Estimated by a model fitted to DFT

ML-estimated r2SCAN+rVV10 run on Pm-3m FeNi3(110) on R-3m CuGaO2(01-12) (remark: this method failed a lab check: work of separation) finished: work of separation = 1.7 J/m²
ML-estimated r2SCAN+rVV10 run on P42/mnm MoO2(101) on Cmc21 Zn2PN3(100) (remark: this method failed a lab check: work of separation) finished: work of separation = 2.1 J/m²
ML-estimated r2SCAN+rVV10 run on perovskite GdScO3(110) covered by hexagonal MoS2(0001) finished: work of separation = 0.5 J/m²
ML-estimated r2SCAN+rVV10 run on orthorhombic InI(010) covered by fcc Ni(110) (remark: this method failed a lab check: work of separation) finished: work of separation = 1.7 J/m²
ML-estimated r2SCAN+rVV10 run on Ca(001) on Ta2Si(112) (CuAl2 structure) (remark: this method has passed no lab check, and failed one on pairs that react) finished: work of separation = 2.2 J/m²
ML-estimated r2SCAN+rVV10 run on orthorhombic OsAs2(010) covered by rhombohedral MoS2(0001) finished: work of separation = 0.4 J/m²
ML-estimated r2SCAN+rVV10 run on tetragonal MoSi2(101) covered by CsCl-type SmRh(111) finished: work of separation = 3.8 J/m²
ML-estimated r2SCAN+rVV10 run on orthorhombic Pd3S(001) covered by tetragonal MoSi2(101) finished: work of separation = 3.1 J/m²
ML-estimated r2SCAN+rVV10 run on I4/m Nb4N5(100) on R-3m Bi2Se3(0001) (remark: this method failed a lab check: work of separation) finished: work of separation = 1.2 J/m²
ML-estimated r2SCAN+rVV10 run on rhombohedral TlSbTe2(0001) covered by trigonal CaCd2P2(0001) finished: work of separation = 0.4 J/m²
ML-estimated r2SCAN+rVV10 run on hexagonal Cd(10-10) covered by cubic ZrMo2(100) finished: work of separation = 3 J/m²
ML-estimated r2SCAN+rVV10 run on R-3m CuRhO2(01-12) on F-43m GaSb(100) finished: work of separation = 1.4 J/m²